Tl<sub>3</sub>BeNa<sub>2</sub>KCl<sub>10</sub> (P2<sub>1</sub>/m); ML-r2SCAN+rVV10; CBM effective mass: 2.32 m_e
Ga5AsSe3S4 (C2/m); ML-HSE06 with spin-orbit coupling where it matters, over all directions; CBM effective mass: 0.32 m_e
Au<sub>3</sub>TlS<sub>2</sub> (P-3m1); ML-r2SCAN+rVV10; CBM effective mass: 0.33 m_e
CuLaS<sub>2</sub>O<sub>8</sub> (P-1); ML-DFT (r2SCAN); CBM effective mass: 11.8 m_e
RhMn<sub>2</sub>O<sub>9</sub> (P2<sub>1</sub>); ML-r2SCAN+U+rVV10; CBM effective mass: 10.3 m_e
Sr<sub>3</sub>Al<sub>2</sub>Si<sub>4</sub>MoO<sub>16</sub> (P-1); ML-DFT (r2SCAN); CBM effective mass: 16.6 m_e
SbVSO<sub>6</sub> (P4<sub>2</sub>nm); ML-r2SCAN+U; CBM effective mass: 11.8 m_e
LiCoPaO4 (Imma); ML-r2SCAN+U; CBM effective mass: 12.3 m_e
Na6SnCl8 (Fm-3m); ML-r2SCAN+rVV10; CBM effective mass: 1.02 m_e
Sr<sub>6</sub>Sb<sub>2</sub>AsP (P2<sub>1</sub>/c); ML-r2SCAN+rVV10; CBM effective mass: 0.219 m_e
Ru<sub>2</sub>NiSr<sub>3</sub>O<sub>9</sub> (P-3m1); ML-r2SCAN+U; CBM effective mass: 5.7 m_e
Mg3HgBr8 (R-3m); ML-r2SCAN+rVV10; CBM effective mass: 0.46 m_e